| compound | method | remark | estimated Tauc band gap [eV] |
|---|---|---|---|
| amorphous Zr63Ba37 oxide | ML-r2SCAN with HSE06's shift | a learned potential made the glass; this method failed a lab check | 5.22 |
| S50Se39Y11 glass | ML-r2SCAN with HSE06's shift | a learned potential made the glass; this method failed a lab check | 1.76 |
| SnO2-ZrO2-SiO2 glass (23 mol% ZrO2 and 18 mol% SiO2, balance SnO2) | ML-r2SCAN with HSE06's shift | a learned potential made the glass; this method failed a lab check | 3.44 |
| SrO/Al2O3-doped SiO2 glass (10.4 mol% SrO and 3.6 mol% Al2O3) | ML-r2SCAN with HSE06's shift | a learned potential made the glass; this method failed a lab check | 6.97 |
| Al2O3-HfO2-PbO glass (33.3 mol% Al2O3 and 26.7 mol% PbO, balance HfO2) | ML-r2SCAN with HSE06's shift | a learned potential made the glass; this method failed a lab check | 4.13 |
| HfO2-TeO2-Sc2O3 glass (46.9 mol% TeO2 and 4.2 mol% Sc2O3, balance HfO2) | ML-r2SCAN with HSE06's shift | a learned potential made the glass; this method failed a lab check | 3.94 |
| Ta2O5-HfO2-ZnO-Nb2O5 glass (42.8 mol% Ta2O5, 8.7 mol% ZnO and 2.2 mol% Nb2O5, balance HfO2) | ML-r2SCAN with HSE06's shift | a learned potential made the glass; this method failed a lab check | 4.70 |
| amorphous Cu83Y14Ca3 oxynitride with 5% N | ML-r2SCAN with HSE06's shift | a learned potential made the glass; this method failed a lab check | 3.27 |
| Al0.56B0.32Si0.12O0.78N0.52 glass | ML-r2SCAN with HSE06's shift | a learned potential made the glass; this method failed a lab check | 5.09 |
| Se54Ge26As20 glass | ML-r2SCAN with HSE06's shift | a learned potential made the glass; this method failed a lab check | 1.39 |
| amorphous Ti47Zr26Ge20Si7 oxide | ML-r2SCAN with HSE06's shift | a learned potential made the glass; this method failed a lab check | 4.31 |
| amorphous Si52Zr48 oxide | ML-r2SCAN with HSE06's shift | a learned potential made the glass; this method failed a lab check | 5.60 |
| MgO-Y2O3-SrO glass (17.3 mol% SrO and 15.6 mol% Y2O3, balance MgO) | ML-r2SCAN with HSE06's shift | a learned potential made the glass; this method failed a lab check | 4.61 |
| amorphous Al44Hf29Si27 oxynitride with 18% N | ML-r2SCAN with HSE06's shift | a learned potential made the glass; this method failed a lab check | 4.76 |
| HfO2-PbO-ZrO2 glass (27 mol% PbO and 16 mol% ZrO2, balance HfO2) | ML-r2SCAN with HSE06's shift | a learned potential made the glass; this method failed a lab check | 3.80 |
| Se80Mg13Ga7 glass | ML-r2SCAN with HSE06's shift | a learned potential made the glass; this method failed a lab check | 1.54 |
| ZrO2-TiO2-Ta2O5 glass (38.3 mol% TiO2 and 19.8 mol% Ta2O5, balance ZrO2) | ML-r2SCAN with HSE06's shift | a learned potential made the glass; this method failed a lab check | 4.35 |
| amorphous Ta34Zr28Al24Nb14 oxide | ML-r2SCAN with HSE06's shift | a learned potential made the glass; this method failed a lab check | 4.56 |
| amorphous Ge62Si38 oxynitride with 12% N | ML-r2SCAN with HSE06's shift | a learned potential made the glass; this method failed a lab check | 4.58 |
| Na2O-doped SiO2 glass (2 mol% Na2O) | ML-r2SCAN with HSE06's shift | a learned potential made the glass; this method failed a lab check | 7.79 |
| ZrO2-GeO2-WO3-SiO2 glass (24 mol% GeO2, 11 mol% WO3 and 9 mol% SiO2, balance ZrO2) | ML-r2SCAN with HSE06's shift | a learned potential made the glass; this method failed a lab check | 4.62 |
| WO3 glass | ML-r2SCAN with HSE06's shift | a learned potential made the glass; this method failed a lab check | 3.90 |
| Te96Mg4 glass | ML-r2SCAN with HSE06's shift | a learned potential made the glass; this method failed a lab check | 0.50 |
| amorphous Si67Al33 oxynitride with 9% N | ML-r2SCAN with HSE06's shift | a learned potential made the glass; this method failed a lab check | 6.18 |
| Hf0.8Mg0.16La0.04O1.64N0.12 glass | ML-r2SCAN with HSE06's shift | a learned potential made the glass; this method failed a lab check | 4.60 |
| amorphous Ti70Ga30 oxide | ML-r2SCAN with HSE06's shift | a learned potential made the glass; this method failed a lab check | 4.11 |
| amorphous Al58Zr27Ni15 oxide | ML-r2SCAN with HSE06's shift | a learned potential made the glass; this method failed a lab check | 5.04 |
| La0.85Ca0.15O0.82N0.4 glass | ML-r2SCAN with HSE06's shift | a learned potential made the glass; this method failed a lab check | 2.76 |
| La2O3-Ta2O5 glass (29 mol% Ta2O5, balance La2O3) | ML-r2SCAN with HSE06's shift | a learned potential made the glass; this method failed a lab check | 5.11 |
| HfO2-Y2O3-BaO glass (20.5 mol% Y2O3 and 10.8 mol% BaO, balance HfO2) | ML-r2SCAN with HSE06's shift | a learned potential made the glass; this method failed a lab check | 5.49 |
| amorphous As26In10Se53S11 | ML-r2SCAN with HSE06's shift | a learned potential made the glass; this method failed a lab check | 1.55 |
| Ta2O5-SiO2-Al2O3 glass (45 mol% SiO2 and 4.7 mol% Al2O3, balance Ta2O5) | ML-r2SCAN with HSE06's shift | a learned potential made the glass; this method failed a lab check | 4.90 |